# Learned estimates of DFT results (not calculations)

[ML-r²SCAN] ZnGe3SBr2NCl3 [P21/m]: c-axis electron effective mass = 1.79 m₀
[ML-r2SCAN+U] Ba3Mn2O6 [R-3c]: c-axis electron effective mass = 4.4 m₀
[ML-r²SCAN] KTlGa2F8 [I-4, No. 82]: c-axis electron effective mass = 1.51 m₀
[ML-r²SCAN] Mg2RuH4 [Cmcm, No. 63]: c-axis electron effective mass = 0.56 m₀
[ML-r²SCAN] Ag2ScRhO4 [R-3]: c-axis electron effective mass = 0.67 m₀
[ML-r2SCAN+rVV10] Rb4InBr5 [I4, No. 79]: c-axis electron effective mass = 0.65 m₀
[ML-r²SCAN] La3AgSnO7 [P63]: c-axis electron effective mass = 0.58 m₀
[ML-r2SCAN+rVV10] Ba2BeTe3 [Pnma, No. 62]: c-axis electron effective mass = 0.80 m₀
[ML-r²SCAN] Cs2Ag2TeO5 [P42/mnm]: c-axis electron effective mass = 0.45 m₀
[ML-r²SCAN] Na2GeO3 [Cmc21]: c-axis electron effective mass = 0.41 m₀
[ML-r2SCAN+rVV10] BaAg2GeSeS3 [Cm]: c-axis electron effective mass = 0.284 m₀
[ML-r2SCAN+rVV10] Cs2SnS2 [Ibam, No. 72]: c-axis electron effective mass = 0.56 m₀
[ML-r²SCAN] ordered AlSb0.5P0.5 [I-42d, No. 122]: c-axis electron effective mass = 0.46 m₀
[ML-r2SCAN+rVV10] Cs2TiSe3 [Cmcm, No. 63]: c-axis electron effective mass = 0.32 m₀
[ML-r²SCAN] ordered PtZr0.75Ti0.25O3 [I4mm, No. 107]: c-axis electron effective mass = 2.30 m₀
[ML-r²SCAN] Ti2In6PtO15 [C2/m, No. 12]: c-axis electron effective mass = 0.63 m₀
[ML-r²SCAN] AlNbO4 [Pnc2, No. 30]: c-axis electron effective mass = 4.2 m₀
[ML-r2SCAN+rVV10] RbCuPaTe3 [Cmcm, No. 63]: c-axis electron effective mass = 9.8 m₀
[ML-r2SCAN+rVV10] ordered Sr1.5Ca0.5Mg0.75Zn0.25As2 [Cmc21, No. 36]: c-axis electron effective mass = 0.67 m₀
[ML-r2SCAN+rVV10] W3O7Cl4 [P21/c, No. 14]: c-axis electron effective mass = 1.17 m₀
[ML-r²SCAN] Na3Sr2Y3CdSe9 [R3c]: c-axis electron effective mass = 0.58 m₀
[ML-r2SCAN+rVV10] RbNaTiBr6 [P312, No. 149]: c-axis electron effective mass = 13.7 m₀
[ML-r²SCAN] Li3ScSi2O7 [P63/mmc, No. 194]: c-axis electron effective mass = 1.12 m₀
[ML-r2SCAN+rVV10] C12H24Br2N6S3Mg [R3]: c-axis electron effective mass = 5.1 m₀